Estimates for ideal, clean interfaces

According to ML-r²SCAN+rVV10, cubic CaF2(110) on cubic Cs2TeCl6(110) has a work of interfacial separation of 0.2 J m⁻².
According to ML-r²SCAN+rVV10, Al3Sc(111) on top of SrSnO3(001) (remark: this method failed a lab check: a work of adhesion's change between two substrates) has a work of separation (WoS) of 3.09 J m⁻².
According to ML-r²SCAN+rVV10, tetragonal CuAl2(101) on hexagonal Ti2AlN(0001) has a work of interfacial separation of 3.93 J m⁻².
At the ML-r²SCAN+rVV10 level, tetragonal Ga2AsP(001) [zincblende (100)] on cubic CaO(100) shows a work of interfacial separation of 0.85 J m⁻².
According to ML-r²SCAN+rVV10, Pm-3n V3Sb(110) on P4132 Mo3Al2C(110) has a work of interfacial separation of 5.74 J m⁻².
According to ML-r²SCAN+rVV10, trigonal ZrTe2(0001) on monoclinic Pt6Si5(001) has a work of interfacial separation of 1 J m⁻².
According to ML-r²SCAN+rVV10, cubic Co2MnSi(111) on tetragonal MoSi2(110) has a work of interfacial separation of 4.02 J m⁻².
At the ML-r²SCAN+rVV10 level, hexagonal PdTe(0001) on orthorhombic Y3TaO7(110) (remark: this method failed a lab check: work of separation) shows a work of interfacial separation of 0.91 J m⁻².